crystal, functional, remark, result
"film of cubic Rb2S(111) on tetragonal SnO2(101), lattice match 3", ML-r2SCAN+rVV10 with HSE06 band edges, -, valence offset (film less substrate) 2.66 eV
Ti5Si3 on ZnO(000-1), ML-r2SCAN with HSE06 band edges, this method failed a lab check, electron barrier 0.14 eV